Machine-learning estimates, not calculations

crystal	symmetry	case	functional	remark	result
Al2O3	C2/m	Sr migration by the vacancy mechanism, θ-phase, on Al's site, paired with a vacancy of Al, charge -4	estimated r2SCAN	-	migration enthalpy 3 eV
silicon	-	Bi on the Si site next to interstitial Mn	ML-predicted HSE06	-	binding energy (positive if they attract) (Bi_Si(0) + Mn_i(0) → Bi_Si–Mn_i(0)) 0.44 eV
rutile SnO2	P42/mnm	C on Sn's site next to F on O's site	ML-HSE06	shallow levels aren't counted	location of ε(+2/+1) above the valence band edge 0.25 eV
bulk 2H-WSe2	-	Ag on W's site next to interstitial Cr	surrogate HSE06	-	neutral binding energy 2.77 eV
rutile TiO2	-	C on O's site next to N on O's site	estimated HSE06	-	binding energy when E_F lies at the host's own trapped hole's level -4.96 eV
monoclinic HfO2	P21/c	nearest-neighbour configuration of Al at a site normally held by Hf and one Cu atom in an interstitial position	estimated HSE06	shallow levels aren't counted	+2/+1 charge-state transition energy above the VBM 0.81 eV
diamond (C)	-	complex of a chlorine interstitial and a cobalt interstitial	ML-predicted HSE06	-	fixed-charge binding energy for Cl_i(+1) + Co_i(+1) → Cl_i–Co_i(+2) -0.34 eV
α-Ge	-	interstitial K next to interstitial O	ML-estimated HSE06	-	binding energy (positive if they attract) (Fermi level at the valence band's top) 0.39 eV
orthorhombic Si2N2O	-	one S atom in place of a host N atom and a single Ba atom replacing Si side by side	estimated HSE06	-	binding energy evaluated at mid-gap 2.33 eV
CdTe	-	interstitial Sb atom with charge +1, zinc-blende	ML-HSE06	-	long-range migration barrier 0.58 eV
β-Si3N4	-	La-on-Si substitution immediately neighbouring S on the N sublattice	ML-HSE06	shallow levels aren't counted	distance of the +1/0 level below the conduction band 4.91 eV
hexagonal La2O3	-	Ba on La's site next to interstitial H	surrogate HSE06	shallow levels aren't counted	transition level above valence band (0/-2) 3.47 eV